Estimates, from a fitted model

For each compound: ML-estimated lattice contribution to the thermal conductivity [W m⁻¹ K⁻¹]; ML-estimated highest zone-center phonon frequency [cm⁻¹]
Ba0.92Fe4Sb11.89Bi0.15 (Im-3, #204) is 1.8 245
Ta0.81CoSb0.8Ge0.2 (F-43m, #216) is 2.6 304
calcium zinc arsenide Ca2ZnAs2 is 1.9 250
copper cadmium bismuth selenide CuCdBiSe3 is 0.9 196
CuSb2In0.2Al0.8 (Im-3, #204) is 2.6 270
OsSb2S is 4.8 327
GeAsTe3 is 0.78 292
barium zinc tin telluride Ba2ZnSnTe4 is 0.45 171
cerium lanthanum iron germanide Ce0.819La0.091Fe4Ge11.97 is 2.3 312
potassium gallium telluride KGaTe2 is 1.0 227
Ca4SiP4 is 2.2 468
NbPtFe2 is 10 246
silver lutetium selenide AgLuSe2 is 0.9 185
hafnium bismuth sulfide HfBiS is 3.9 297
intermetallic LaCuBi2 is 2.2 145
Lu0.95Y0.05AsSn is 2.9 205